Machine-learning estimates for real and hypothetical materials (not first-principles results):

Sr3Sc2B3Cl8 (space group R3), (11-20) surface, from the bulk band edges; ML-DFT (r2SCAN); valence band maximum below the vacuum level 3.53 eV
Ag₄PtCu₃ (space group P6̄m2); ML-DFT (r2SCAN); resistivity ρ at 300 K 3.51 micro-ohm cm
Sr₃In₄Bi₂S₁₂ (space group P222), at 300 K; ML-r²SCAN+rVV10; κL (isotopically pure) 0.84 W m-1 K-1
Pnma YCuS2(001) on Ia-3 Y2Se3(110); ML-r²SCAN+rVV10 (remark: this method failed a lab check); work of interfacial separation 0.66 J m⁻²
BaAl2Si2O8 (space group P-3); ML-r²SCAN+rVV10 (remark: without LO-TO splitting); top zone-centre optical mode 1157 cm^-1
copper metavanadate(001) surface (space group P1̄); ML-DFT (r2SCAN); valence band maximum below the vacuum level 7.71 eV
Ba3La2Ga2Sn2As8 (space group P-1); ML-HSEsol; electronic dielectric constant 10.7
Pt₂HfSb₃(111) surface (space group P2₁2₁2₁); ML-DFT (r2SCAN); surface energy per unit area 0.89 J m⁻²
amorphous Nb47Ti41Zr12 oxide; ML-r²SCAN with HSE06's shift (remark: a learned potential made the glass; this method failed a lab check); predicted Tauc gap 4.11 eV
amorphous Sb19Se53S28; ML-r²SCAN+D3 (remark: a learned potential made the glass); E_form 0.00 eV atom⁻¹
Pt(100)/K₂PtS₂(011), coincidence cell 2; ML-r²SCAN+rVV10 with HSE06 band edges (remark: this method failed a lab check); n-type Schottky barrier 0.86 eV
In2ScCoO6 (space group R-3); ML-DFT (r2SCAN); predicted band gap 2.02 eV
CsAl₉GaSb₆Te₇ (space group R3); ML-r²SCAN+rVV10; mh 1.41 mₑ
Fm-3m NiSi2(111) on P3121 GeO2(10-10), fit 2; ML-r²SCAN+rVV10 with HSE06 band edges (remark: this method failed a lab check); n-type Schottky barrier 1.49 eV
Mg₃Fe₂F₁₂ (space group P2₁2₁2); ML-DFT (r2SCAN); predicted band gap 2.51 eV
TaRu on Ga2AsSb(110); ML-DFT (r2SCAN); interfacial energy γ 0.38 J m⁻²
PdPtSb2 (space group P-3m1); ML-DFT (PBEsol); resistivity ρ at 300 K 13.9 micro-ohm cm
Ta3ReWN4 (space group P42/mmc), (211) surface; ML-DFT (PBEsol); surface energy per unit area 2.40 J m⁻²
ML α-In₂Se₃ (octahedral In down) on a PtTe electrode; ML-r²SCAN+rVV10; work per unit area to rigidly separate the interface 0.36 J m⁻²
ScTa₃Mn₈ (space group Cm), V_Sc×, Sc-rich; ML-DFT (r2SCAN); ΔEf 3.61 eV
K₃Rh₂O₆(0001) surface (space group R3̄); ML-DFT (r2SCAN); work function 2.51 eV
Cu₆As₂Se (space group P4/nmm); ML-DFT (PBEsol); predicted band gap 0.00 eV
SrGa₂Al₄ (space group Cmmm); ML-DFT (r2SCAN); formation energy -0.22 eV atom⁻¹
Ba₄CaAu₅ (space group P4/mmm); ML-DFT (r2SCAN); plasma frequency 4.56 eV
AgGaOS(221) surface (space group Cc); ML-r²SCAN+rVV10; surface energy per unit area 0.76 J m⁻²
YCrSiO₅ (space group C2/c); ML-DFT (r2SCAN); me* 2.57 mₑ
amorphous Si55Ga9P36; ML-r²SCAN with HSE06's shift (remark: a learned potential made the glass; this method failed a lab check); predicted Tauc gap 1.57 eV
Rb2Na3Ge2AuS7 (space group R-3m), (01-15) surface; ML-r²SCAN+rVV10; valence band maximum below the vacuum level 4.44 eV
Pd₆Ta₂Ir₅Ag₃Sn₆Ge₂ (space group I4̄3m); ML-HSEsol; predicted band gap 0.04 eV
Ca3SbP (space group Pmmn); ML-DFT (r2SCAN); bulk modulus K 42.6 GPa
Ba2Ti3O8 (space group C2/m); ML-DFT (r2SCAN) (remark: without LO-TO splitting); top zone-centre optical mode 684 cm^-1
Ac2H4S3O8 (space group Pm); ML-GW (G0W0 from r²SCAN); predicted band gap 7.12 eV